Source of all values: a machine-learned model estimating the named method's output, not calculations or measurements. Some random noise has been added.

In ML-predicted r2SCAN, the relaxed film-substrate work of separation associated with tetragonal zirconia-type HfO2(101) covered first with H at an areal density of 11.1 nm^-2 and then with Pt(111) (remark: not checked against measurements) is 0.05 J/m².
The relaxed interfacial work of separation for Al(001)/B-ended AlB2(0001) (aluminium diboride structure) with 1.1e15 B atoms per square centimetre between film and substrate (remark: not checked against measurements), according to ML-predicted r2SCAN, is about 1.9 J/m².
Going by ML-predicted r2SCAN+rVV10, the relaxed work of separation for the Pt(111)/monoclinic tungsten trioxide-type WO3(010) interface after the addition of 5.4e14 Cl atoms per square centimetre (remark: this method failed a lab check: a work of adhesion's change between two substrates) should be 0.41 J/m².
The work of separation (relaxed, with the impurity staying on whichever surface gives the lower energy) that ML-predicted r2SCAN+rVV10 assigns to a layer of CoAl(110) on a substrate of C54-type TiSi2(111) with 4.5 atoms of Cr per square nanometre sandwiched between them (remark: this method has passed no lab check, and failed one on pairs that react) is about 3.5 J/m².
For reference, the ML-predicted r2SCAN relaxed work of separation for B-ended aluminium diboride-type ScB2(11-21) coated with W(110), with Mg at a dose of 7.2e14 cm^-2 at the boundary (remark: not checked against measurements) is about 1.6 J/m2.
This section concerns the Al3Sc(111)/Zr-ended ZrB2(0001) (aluminium diboride structure) interface with O impurities at 4.4e14 cm⁻² (remark: not checked against measurements), whose relaxed work of separation (impurity left on the energetically preferred surface) in ML-predicted r2SCAN is about 2.4 J/m2.
With ML-predicted r2SCAN+rVV10, the interfacial work of separation (both surfaces relaxed, impurity retained by the one that binds it more strongly) for the Cr(110)/Ta-ended tungsten carbide-type TaN(0001) interface with 0.62 ML of O (remark: this method has passed no lab check, and failed one on pairs that react) is 1.50 J/m².
For Ag(111) in contact with TaN-ended Ta2N(11-21) (ε-Fe2N structure) across an interface containing C impurities at 9.8e14 cm⁻² (remark: this method has passed no lab check, and failed one on pairs that react), ML-predicted r2SCAN+rVV10 gives the work of separation as 0.7 J/m2.
This section concerns the NiAl(110)/YOF(0001) (rhombohedral oxyfluoride structure) boundary decorated with S at 0.62 monolayer coverage (remark: this method failed a lab check: a work of adhesion's change between two substrates), whose work of separation (relaxed separated slabs minus the joined interface, per unit area, with the impurity on its preferred side) in ML-predicted r2SCAN+rVV10 is about 0.5 J/m².
The ML-predicted r2SCAN prediction for the interfacial work of separation (both surfaces relaxed, impurity retained by the one that binds it more strongly) of a film of Nb(110) on CaF2(111) (fluorite structure) with a sheet density of 9.4e14 N atoms per cm² at the interface (remark: not checked against measurements) is 0.67 J/m2.
For a system consisting of CuPd(110) on WO3(010) (monoclinic tungsten trioxide structure) with C at 10.8 atoms per nm² trapped beneath the film (remark: not checked against measurements), the ML-predicted r2SCAN relaxed work of separation (cost per unit area of detaching the film, with the impurity on the more favourable face) is 0.5 J/m².
Note on Ce(001) on Ta2C(01-11) (anti-CdI2 structure) with H at an areal density of 8.6 nm^-2 between them (remark: this method has passed no lab check, and failed one on pairs that react): relaxed work of separation (impurity left on the energetically preferred surface) with ML-predicted r2SCAN+rVV10 is 2.83 J/m².
